the copper vanadium fluoride CuVF6 (P-1, triclinic) was studied in ML-r2SCAN meta-GGA, where its vibrational free energy (600 K) equals -75 meV/atom.
the mercury hafnium bromide HgHf2Br6 (C2/m, monoclinic) was studied in ML-r2SCAN+U+rVV10, where its volume equals 32.5 Å³ per atom.